Neural-network predictions for real and hypothetical materials:

## K₂Na₂Ta₃WO₁₂ (R3m, no. 160)
ML-DFT (r2SCAN) results
interband ε2 (1 eV): 0.14

## Sr₃Rh₄Lu₂ (C2/m, no. 12)
ML-DFT (r2SCAN) results
interband ε2 (1 eV): 27

## BaPdZn₂Ge (Imm2, no. 44)
ML-DFT (r2SCAN) results
interband ε2 (1 eV): 24

## Zr₂PdNi₃Rh₄ (P4̄m2, no. 115)
ML-DFT (r2SCAN) results
interband ε2 (1 eV): 48

## Ca₃In₂PbBi₆ (P3̄m1, no. 164)
ML-r²SCAN+rVV10 results
interband ε2 (1 eV): 43

## CaZnGa2Sn2 (P-3m1)
ML-DFT (r2SCAN) results
interband ε2 (1 eV): 55

## AgSbSe (F4̄3m, no. 216)
ML-DFT (r2SCAN) results
interband ε2 (1 eV): 13

## ThMn₄PtN₂ (P1, no. 1)
ML-DFT (r2SCAN) results
interband ε2 (1 eV): 28

## ScN₃Pt₁₂ (I4̄3m, no. 217)
ML-DFT (r2SCAN) results
interband ε2 (1 eV): 43

## Hf4CuAs4 (C2/m)
ML-DFT (r2SCAN) results
interband ε2 (1 eV): 27

## Ti₃Ru₂Pt (P312, no. 149)
ML-DFT (r2SCAN) results
interband ε2 (1 eV): 33

## ordered La₃GeSe₀.₅S₁.₅ (C2/m, no. 12)
ML-r²SCAN+rVV10 results
interband ε2 (1 eV): 7

## HfAuZn₂ (Cmcm, no. 63)
ML-DFT (r2SCAN) results
interband ε2 (1 eV): 30

## Sc₂Co₂Cu (Immm, no. 71)
ML-DFT (r2SCAN) results
interband ε2 (1 eV): 34

## BaCa₂Ga₂ (I4/mmm, no. 139)
ML-DFT (r2SCAN) results
interband ε2 (1 eV): 20

## Ta8Ni15Sn12Rh3 (Pm)
ML-DFT (r2SCAN) results
interband ε2 (1 eV): 26